We used a machine-learned model to estimate what the named method would give for every value below; these are not calculations or measurements. Some random noise has been added.

Density functional theory with ML-predicted r2SCAN puts the segregation energy for the Mo_i defect at the Si(001) face beneath a layer of WSi<sub>2</sub> (remark: an idealized interface) at -2.5 eV.
In this work, the bulk-to-interface segregation energy for iron at an interstitial site at the junction of Cr<sub>3</sub>Si and Si(110) (remark: an idealized interface) at the ML-predicted r2SCAN level is about -2.5 eV.
Question: For the nitrogen interstitial at the interface between Cd and Si(111) (remark: an idealized interface), what is the segregation energy per dopant atom in ML-predicted r2SCAN? Answer: about -1.29 eV.
ML-predicted r2SCAN predicts the interfacial dopant segregation energy for the Ca/Si(110) interface with one chlorine atom in an interstitial position (remark: an idealized interface) to be -6.07 eV.
Within ML-predicted r2SCAN, the segregation energy for an extra titanium atom between lattice sites where MoAl<sub>5</sub> (relaxed from COD 1522874) meets Si(111) (remark: an idealized interface) comes to -1.5 eV.
Turning to interstitial cobalt at the interface of Pd (fcc) on SiGe(110) (remark: an idealized interface), the ML-predicted r2SCAN segregation energy (best interface site versus semiconductor bulk, negative values favour pile-up) amounts to about -2.5 eV.
Our ML-predicted r2SCAN estimate of the dopant segregation energy (positive if the dopant prefers the semiconductor interior to every interface site) for a single hafnium interstitial at an interface site in the HfSi/SiGe(110) stack (remark: an idealized interface) is -2.5 eV.
The entry for one sodium atom in an interstitial position at the boundary between Si(001) and a film of W (bcc) (remark: an idealized interface) records the ML-predicted r2SCAN segregation energy (dopant energy at the best interface site minus that inside the semiconductor) as -1.05 eV.
For the Sc<sub>3</sub>Si<sub>5</sub>/Si(001) interface with the titanium interstitial (remark: an idealized interface), the minimum segregation energy (interface minus semiconductor interior, at the most favourable site) at the ML-predicted r2SCAN level of theory is about -1.58 eV.
In this work, the dopant segregation energy (best interface site relative to the semiconductor interior, negative if the interface is preferred) for the CoSi (FeSi type)/Ge(111) interface with the gallium-on-Ge substitution (remark: an idealized interface) at the ML-predicted r2SCAN level is -0.3 eV.
In this work, the interface segregation energy (referenced to the dopant inside the semiconductor, negative if the best interface site attracts it) for hafnium at an interstitial site sitting between the Mo (bcc) film and the Ge(111) surface (remark: an idealized interface) at the ML-predicted r2SCAN level is about -2.63 eV.
Our ML-predicted r2SCAN estimate of the dopant segregation energy (best interface site relative to the semiconductor interior, negative if the interface is preferred) for niobium at an interstitial site in the interfacial region of Mo<sub>8</sub>P<sub>5</sub>/Si(111) (remark: an idealized interface) is about -2.5 eV.
The ML-predicted r2SCAN number for the segregation energy (negative when the best interface site is more stable than a site inside the semiconductor) of a substitutional gallium atom at the buried interface of ErSi-covered Si(110) (remark: an idealized interface) is -0.5 eV.
ML-predicted r2SCAN predicts the best-site segregation energy (interface minus semiconductor interior) for tin on the Si sublattice at the interface of La<sub>5</sub>Si<sub>3</sub> (relaxed from COD 1531377) on SiGe(001) (remark: an idealized interface) to be -0.4 eV.
